Estimates for ideal, clean interfaces

tetragonal SrS2(001) on a rhombohedral Tl2O(0001) substrate; ML-r2SCAN+rVV10; work of separation (WoS): 0.3 J m-2
BiOCl(001) (matlockite type)/In(101) interface; ML-r2SCAN+rVV10 (remark: this method failed a lab check: a work of adhesion's change between two substrates); interfacial cleavage energy: 0.4 J m-2
Fm-3m ErAs(100) on Cmmm Ta5B6(111); ML-r2SCAN+rVV10; work of separation (WoS): 2.3 J m-2
cubic MgAu(111) on a CsCl-type PrHg(100) substrate; ML-r2SCAN+rVV10; work of separation (WoS): 2.4 J m-2
trigonal PtSe2(0001) on an orthorhombic GeS(100) substrate; ML-r2SCAN+rVV10 (remark: this method failed a lab check: work of separation); work of separation (WoS): 0.4 J m-2
tetragonal TaP(103) on a tetragonal HfH2(101) substrate; ML-r2SCAN+rVV10; work of separation (WoS): 2.5 J m-2
Im-3m Mo(100) on Fddd TiGe2(111); ML-r2SCAN+rVV10; work of separation (WoS): 4.1 J m-2
WSi2(110) (molybdenum disilicide type)/Cu(001) interface; ML-r2SCAN+rVV10 (remark: this method has passed no lab check, and failed one on pairs that react); interfacial cleavage energy: 3.4 J m-2